## antimony-selenium-sulfur glass (9 at.% Sb, 72 at.% Se and 19 at.% S)
ML-DFT-HSE06 results
remark: a learned potential made the glass
estimated E_g excluding tail states: 2.03 eV

## amorphous Ga14Si6Te50S30
ML-r²SCAN+D3 results
remark: a learned potential made the glass
estimated E_g excluding tail states: 1.11 eV

## germanium-silicon glass (76 at.% Ge and 24 at.% Si)
ML-r²SCAN+D3 results
remark: a learned potential made the glass
estimated E_g excluding tail states: 1.46 eV

## amorphous Sc41Sb39Mg20 oxide
ML-DFT-r2SCAN results
remark: a learned potential made the glass
estimated bandgap with tail states: 3.29 eV

## silicon-arsenic-antimony-sulfur glass (8 at.% Si, 16 at.% As, 21 at.% Sb and 55 at.% S)
ML-DFT-HSE06 results
remark: a learned potential made the glass
estimated E_g excluding tail states: 2.51 eV

## Si₂₂.₂Sc₁₈.₂O₃₅.₈N₂₃.₉ glass
ML-DFT-HSE06 results
remark: a learned potential made the glass
estimated bandgap with tail states: 4.09 eV

## amorphous Sb86Sc14 oxynitride with 28% N
ML-DFT-r2SCAN results
remark: a learned potential made the glass
estimated bandgap with tail states: 2.08 eV

## gallium-arsenic-selenium glass (8 at.% Ga, 49 at.% As and 43 at.% Se)
ML-DFT-HSE06 results
remark: a learned potential made the glass
estimated E_g excluding tail states: 1.94 eV